Approximate values: calculated results with some random noise added.

Within the approximate HSE06 with spin–orbit coupling approximation, the valence-band offset (In0.9375Al0.0625P minus InAs) for the InAlP (In content 93.75%)/InAs heterojunction, (001) orientation, at the in-plane lattice constant of InP takes the value -0.61 eV.
This section concerns the CdMgTe (Cd content 62.5%)/CdMgTe (Cd content 25%) heterojunction, (001) orientation, at the in-plane lattice constant of CdS0.0625Te0.9375, whose valence-band offset (Cd0.625Mg0.375Te minus Cd0.25Mg0.75Te) in approximate HSE06 with spin–orbit coupling is about 0.37 eV.
For the ZnO/MgZnO (Mg content 12.5%) heterojunction, (10−10) orientation, at the in-plane lattice constant of Al0.1875Ga0.8125N (remark: this method failed a lab check: barrier for holes), the valence-band offset (ZnO minus Mg0.125Zn0.875O) expected from approximate HSE06 with spin–orbit coupling is 0.3 eV.
Within the approximate HSE06 with spin–orbit coupling approximation, the valence-band offset (AlP minus Al0.3125Ga0.6875As) for the AlP/AlGaAs (Al content 31.25%) heterojunction, (001) orientation, at the in-plane lattice constant of AlP takes the value about -1.13 eV.
The approximate HSE06 with spin–orbit coupling number for the valence-band offset (In0.375Al0.625P minus Al0.125Ga0.875As) of the InAlP (In content 37.5%)/AlGaAs (Al content 12.5%) heterojunction, (001) orientation, at the in-plane lattice constant of GaAs is -0.8 eV.
For the valence-band offset (LaGa0.75In0.25O3 minus KNbO3) for the LaGa0.75In0.25O3/KNbO3 heterojunction, (001) orientation, at the in-plane lattice constant of SrTiO3, the approximate dielectric-dependent hybrid with spin–orbit coupling value is about 0.15 eV.
Using approximate HSE06 with spin–orbit coupling, we find that the valence-band offset (In0.1875Al0.8125As0.6875Sb0.3125 minus InAs0.6875Sb0.3125) for In0.1875Al0.8125As0.6875Sb0.3125/InAs0.6875Sb0.3125 on GaSb(001) (remark: a layer has next to no gap) is -0.24 eV.
Result for the Al0.25Ga0.75P0.6875Sb0.3125/GaAs heterojunction, (001) orientation, at the in-plane lattice constant of GaAs, approximate HSE06 with spin–orbit coupling level, valence-band offset (Al0.25Ga0.75P0.6875Sb0.3125 minus GaAs): about -0.08 eV.
Question: For the SiGe (Ge content 43.75%)/SiGe (Ge content 12.5%) heterojunction, (001) orientation, at the in-plane lattice constant of Si, what is the valence-band offset (Si0.5625Ge0.4375 minus Si0.875Ge0.125) in approximate HSE06 with spin–orbit coupling? Answer: 0.34 eV.
Entry for the InAlP (In content 81.25%)/In0.9375Al0.0625As0.75P0.25 heterojunction, (001) orientation, at the in-plane lattice constant of InP: approximate HSE06 with spin–orbit coupling valence-band offset (In0.8125Al0.1875P minus In0.9375Al0.0625As0.75P0.25) = -0.35 eV.
Note that the approximate HSE06 with spin–orbit coupling valence-band offset (CdSe0.625Te0.375 minus CdSe) for the CdSeTe (Te content 37.5%)/CdSe heterojunction, (001) orientation, at the in-plane lattice constant of MgS0.3125Te0.6875 is about 0.4 eV.
Next is the GaSb/AlAsSb (Sb content 81.25%) heterojunction, (001) orientation, at the in-plane lattice constant of AlP0.0625Sb0.9375, where approximate HSE06 with spin–orbit coupling puts the valence-band offset (GaSb minus AlAs0.1875Sb0.8125) at about 0.8 eV.
Result for the InAsSb (Sb content 81.25%)/In0.6875Al0.3125As0.0625Sb0.9375 heterojunction, (001) orientation, at the in-plane lattice constant of InAs0.1875Sb0.8125 (remark: a layer has next to no gap), approximate HSE06 with spin–orbit coupling level, valence-band offset (InAs0.1875Sb0.8125 minus In0.6875Al0.3125As0.0625Sb0.9375): 0.09 eV.
The table lists the approximate dielectric-dependent hybrid with spin–orbit coupling valence-band offset (β-Al0.25In0.5Ga1.25O3 minus β-Al0.25In0.25Ga1.5O3) for β-Al0.25In0.5Ga1.25O3/β-Al0.25In0.25Ga1.5O3 on β-Al0.25In0.25Ga1.5O3(010) (remark: this method failed a lab check: barrier for holes) as 0.01 eV.
Approximate dielectric-dependent hybrid with spin–orbit coupling valence-band offset (β-Al1.5In0.5O3 minus β-Ga2O3) for β-Al1.5In0.5O3/β-Ga2O3 on β-Ga2O3(001) (remark: this method failed a lab check: barrier for holes): about -0.34 eV.
With the approximate HSE06 with spin–orbit coupling functional, the valence-band offset (In0.75Ga0.25P minus In0.875Ga0.125P) for the InGaP (In content 75%)/InGaP (In content 87.5%) heterojunction, (001) orientation, at the in-plane lattice constant of InP works out to about 0.16 eV.
